Surrogate-model predictions

diamond cubic Si, B atom occupying a Si site paired with Ga substituting for Si
functional: ML-HSE06
pair binding energy for a Fermi level at mid-gap: -0.45 eV

α-quartz SiO2 (P3221), Be_Si-P_Si complex
functional: estimated HSE06
stabilization energy of the pair in Be_Si(0) + P_Si(+1) → Be_Si–P_Si(+1): 0.58 eV

ZrSiO4 (I41/amd), Sn interstitial in the +4 charge state, zircon-type
functional: ML-estimated r2SCAN
migration barrier: 1.23 eV

α-Al2O3 (R-3c), Ba on Al's site next to Be on Al's site
functional: estimated HSE06
remark: shallow levels aren't counted
+1/0 ionization level above the VBM: 1.15 eV

HfSiO4 (I41/amd), migration of interstitial Re, zircon-type, charge +2
functional: ML-r2SCAN
activation energy for migration: 1.48 eV

baddeleyite-type HfO2, complex of substitutional Ag on the Hf sublattice and Ta substituting for Hf
functional: ML-predicted HSE06
defect-pair binding energy for Ag_Hf(-3) + Ta_Hf(+1) → Ag_Hf–Ta_Hf(-2): 0.9 eV

zinc-blende GaAs, substitutional Zr on the Ga site directly beside As on the Ga sublattice
functional: ML-predicted HSE06
binding energy of the +2 complex: -0.19 eV

C (Fd-3m), nearest-neighbor pair of an extra, interstitial O atom and a Cl atom at an interstitial site
functional: ML-estimated HSE06
remark: shallow levels aren't counted
0/-1 level, VBM-referenced: 3.02 eV

ZnSe, Sn_int with charge 0, zinc-blende
functional: ML-estimated HSE06
migration energy: 0.72 eV

zinc-blende InP, -2 state of O on interstitial sites
functional: surrogate HSE06
long-range migration barrier: 1.95 eV

fluorite CaF2, interstitial Pt in charge state +2
functional: ML-predicted r2SCAN
long-range migration barrier: 2.1 eV

wurtzite ZnO (P63mc), complex of substitutional Cu on the Zn sublattice and Nb in place of one Zn atom
functional: surrogate HSE06
remark: shallow levels aren't counted
+3/+2 thermodynamic level below the CBM: 1.29 eV

MgO (Fm-3m), F interstitial beside a N_O substitution
functional: surrogate HSE06
binding energy of the pair in charge state +3: 2.84 eV

beta-Si3N4, Nb on Si's site next to Sn on Si's site
functional: ML-estimated HSE06
remark: shallow levels aren't counted
ε(+1/0) − E_V: 3.12 eV

InGaAs2, 0 state of diffusing Sn interstitials, ordered zinc-blende
functional: ML-predicted HSE06
migration barrier: 0.58 eV

2H-MoS2, Ca_Mo-V_S pair
functional: ML-HSE06
binding energy of the neutral pair: 1.46 eV

wurtzite AlN, Mn on the Al sublattice and one P atom in place of a host N atom on neighbouring sites
functional: estimated HSE06
remark: shallow levels aren't counted
+2/+1 ionization level above the VBM: 1.01 eV

monoclinic ZrO2, Al on Zr's site next to Si on Zr's site
functional: ML-HSE06
remark: shallow levels aren't counted
ε(0/-1) referenced to the valence band edge: 1.01 eV

HfZrO4 (Pc), W substituting for Zr and Al substituting for Hf side by side, an ordered alloy
functional: ML-HSE06
remark: shallow levels aren't counted
CBM-referenced depth of ε(0/-1): 1.76 eV

quartz-type GeO2, chlorine at an interstitial site paired with vanadium at an interstitial site
functional: ML-estimated HSE06
complex binding energy for Cl(i)^- + vanadium(i)^+ → (Cl(i)-vanadium(i))^0 (energy released on pairing): 1.64 eV

4H-SiC, nearest-neighbour configuration of the Ga-on-Si substitution and Mg occupying one C site
functional: estimated HSE06
reaction energy gain for Ga_Si(-1) + Mg_C(-1) → Ga_Si–Mg_C(-2): -0.24 eV

β-Ga2O3, complex of an Y atom occupying a Ga site and a Na interstitial
functional: surrogate HSE06
binding energy (positive if they attract) (Y_Ga(0) + Na_i(+1) → Y_Ga–Na_i(+1)): 0.08 eV

WSe2 (P63/mmc), Fe migration by the interstitial mechanism, bulk 2H, charge +2
functional: ML-estimated r2SCAN
migration barrier: 0.99 eV

h-BN (P63/mmc), Cd on B's site next to Na on B's site
functional: surrogate HSE06
remark: shallow levels aren't counted
-1/-2 transition level relative to the CBM (downward): 2.46 eV